# ML estimates (not calculations)

compound  symmetry  theory  volume [Å³ per atom]
Ni7Sr3  C2/m  ML-DFT (r2SCAN)  17.8